rhombohedral Y2MgTe3 in No. 167
functional: ML-hybrid DFT (HSE06)
predicted band-gap energy: 0.00 eV

monoclinic ordered Rb0.4Li0.6Br in No. 12
functional: ML-hybrid DFT (HSE06)
predicted band-gap energy: 5.58 eV